# Machine-learning estimates for real and hypothetical materials

ML-r²SCAN+U run on tetragonal CrGaSbO₆ [I4̄] finished: universal anisotropic index = 0.8
ML-r²SCAN with HSE06 band edges run on Ta3Sn on α-Ga2O3(0001) (remark: this method failed a lab check) finished: Schottky barrier to the valence band = 4.3 eV
ML-r²SCAN+rVV10 shifted to the HSE06 gap run on tetragonal CaK₂Br₂Cl₂ [I4/mmm] finished: threshold energy for direct absorption of 1 per micrometer = 6.0 eV
ML-r²SCAN with HSE06 band edges run on Ge(SeO3)2 [P21/c], Ni on Ge's site, in the growth that favours it most (remark: further charges may be stable) finished: formation energy (charge +2, Fermi level at VBM) = 0.6 eV
ML-r²SCAN+rVV10 run on monoclinic Sc₆AsTe₃S₂ [C2/m] finished: lowest-energy plasmon = 18 eV
ML-r2SCAN run on hexagonal Au₁₅Pd [P6̄m2] finished: volume-normalised absorption cross-section of a small spherical particle in water over 400–700 nm = 29 μm²/μm³
ML-r2SCAN run on hexagonal Ag₃Mg₃Sc₄ [P6₃/mmc] finished: −ε_1/ε_2 at 633 nm = 0.6
ML-r2SCAN run on monoclinic ScCu₃Ge₄Ir₄S₁₆ [Cm] finished: electron–LO-phonon coupling constant α_e = 0.32